A fitted model's guesses for real and hypothetical materials (not first-principles results)

[ML-r2SCAN+rVV10] Ag1 Co2 Se4 Ta1 [P-42m, tetragonal]: mean κ_lat at room temperature with no phonon–isotope scattering (r2SCAN phonon BTE) = 2.53 W/(m K)
[ML-DFT (r2SCAN)] RbKSnSi3As6 [P-1], temperature: 300: mean κ_lat at room temperature with no phonon–isotope scattering (r2SCAN phonon BTE) = 0.64 W/(m K)
[ML-r2SCAN+rVV10] Br8 Ca1 I8 Pb6 Sr1 [Ama2, orthorhombic], at a temperature of 300 K: isotopically pure lattice thermal conductivity = 0.39 W/(m K)
[ML-r2SCAN+rVV10] Fr1 Na1 Ni3 Se4 [P-1, triclinic], temperature: 300: mean κ_lat at room temperature with no phonon–isotope scattering (r2SCAN phonon BTE) = 1.05 W/(m K)
[ML-DFT (r2SCAN)] Ca1 Ge1 Mo1 O6 [P-31c, trigonal], at a temperature of 300 K: isotopically pure lattice thermal conductivity = 4.4 W/(m K)
[ML-r2SCAN+rVV10] CsScP2Se6 [Cm], at 300 K: isotopically pure lattice thermal conductivity = 0.69 W/(m K)
[ML-DFT (r2SCAN)] Ba3 Ge3 O12 Y2 [Imm2, orthorhombic], at a temperature of 300 K: isotopically pure lattice thermal conductivity = 2.38 W/(m K)
[ML-r2SCAN+U] Fe1 O6 Pb5 [C2/m, monoclinic], at a temperature of 300 K: isotopically pure lattice thermal conductivity = 1.54 W/(m K)
[ML-DFT (r2SCAN)] Cu1 Mo1 O4 [C2/c, monoclinic], at a temperature of 300 K: isotopically pure lattice thermal conductivity = 4.9 W/(m K)
[ML-DFT (r2SCAN)] O8 Sn3 Zn2 [C2/m, monoclinic], at a temperature of 300 K: isotopically pure lattice thermal conductivity = 16.0 W/(m K)
[ML-DFT (r2SCAN)] Cd1 N3 O6 Rb1 [R3, rhombohedral], temperature: 300: mean κ_lat at room temperature with no phonon–isotope scattering (r2SCAN phonon BTE) = 1.36 W/(m K)
[ML-r2SCAN+rVV10] K4 Mo3 Rb2 Se12 [Pnma, orthorhombic], temperature: 300: mean κ_lat at room temperature with no phonon–isotope scattering (r2SCAN phonon BTE) = 0.305 W/(m K)
[ML-r2SCAN+rVV10] Ba1 O2 [I4/mcm, tetragonal], at a temperature of 300 K: isotopically pure lattice thermal conductivity = 3.5 W/(m K)
[ML-DFT (r2SCAN)] Na1 Pa1 Pt1 S3 [F-43m, cubic], at a temperature of 300 K: isotopically pure lattice thermal conductivity = 1.16 W/(m K)
[ML-r2SCAN+rVV10] Al3 As4 Tl1 [Pmn21, orthorhombic], at a temperature of 300 K: isotopically pure lattice thermal conductivity = 11.4 W/(m K)
[ML-DFT (r2SCAN)] Ba1 Cr1 Cu1 S3 [Cmcm, orthorhombic], at a temperature of 300 K: isotopically pure lattice thermal conductivity = 3.6 W/(m K)
[ML-DFT (r2SCAN)] O6 Pt1 Sb1 Sr2 [C2/m, monoclinic], at a temperature of 300 K: isotopically pure lattice thermal conductivity = 6.3 W/(m K)
[ML-DFT (r2SCAN)] In4 La4 O11 [P1, triclinic], temperature: 300: mean κ_lat at room temperature with no phonon–isotope scattering (r2SCAN phonon BTE) = 1.82 W/(m K)
[ML-DFT (r2SCAN)] Ga2 Mg1 Te4 Zn1 [Pc, monoclinic], temperature: 300: mean κ_lat at room temperature with no phonon–isotope scattering (r2SCAN phonon BTE) = 7.2 W/(m K)
[ML-DFT (r2SCAN)] Al1 O6 Te1 Tm1 [P312, trigonal], temperature: 300: mean κ_lat at room temperature with no phonon–isotope scattering (r2SCAN phonon BTE) = 13.8 W/(m K)
[ML-DFT (r2SCAN)] Ho1 O3 Y1 [R3c, rhombohedral]: mean κ_lat at room temperature with no phonon–isotope scattering (r2SCAN phonon BTE) = 11.7 W/(m K)
[ML-r2SCAN+U] Ba2 Nb1 O6 V1 [I-4, tetragonal], at a temperature of 300 K: isotopically pure lattice thermal conductivity = 6.2 W/(m K)
[ML-r2SCAN+rVV10] Zn3HgTe3S [Pcca], at 300 K: isotopically pure lattice thermal conductivity = 1.51 W/(m K)
[ML-r2SCAN+U] As3 Ba1 Co3 O13 [P21/m, monoclinic], at a temperature of 300 K: isotopically pure lattice thermal conductivity = 3.09 W/(m K)
[ML-r2SCAN+U] Bi2 Mg8 O11 [Aem2, orthorhombic], at a temperature of 300 K: isotopically pure lattice thermal conductivity = 5.9 W/(m K)
[ML-DFT (r2SCAN)] HfVO3 [Pna21], temperature: 300: mean κ_lat at room temperature with no phonon–isotope scattering (r2SCAN phonon BTE) = 9.1 W/(m K)
[ML-DFT (r2SCAN)] Zn3CdO4 [Cmmm], at 300 K: isotopically pure lattice thermal conductivity = 4.6 W/(m K)
[ML-r2SCAN+D4] VBiTeBrCl5 [P-1]: mean κ_lat at room temperature with no phonon–isotope scattering (r2SCAN phonon BTE) = 0.60 W/(m K)
[ML-r2SCAN+rVV10] Al4 Au3 Cu3 Fe2 Ge10 Si12 [P-1, triclinic], temperature: 300: mean κ_lat at room temperature with no phonon–isotope scattering (r2SCAN phonon BTE) = 1.73 W/(m K)
[ML-r2SCAN+rVV10] H1 O3 P1 Ti1 [Cc, monoclinic], at a temperature of 300 K: isotopically pure lattice thermal conductivity = 6.2 W/(m K)
[ML-DFT (r2SCAN)] Li1 O2 Ta1 [R3m, rhombohedral], at a temperature of 300 K: isotopically pure lattice thermal conductivity = 25.0 W/(m K)
[ML-DFT (r2SCAN)] Mo1 P3 Si1 [P-3m1, trigonal], at a temperature of 300 K: isotopically pure lattice thermal conductivity = 56 W/(m K)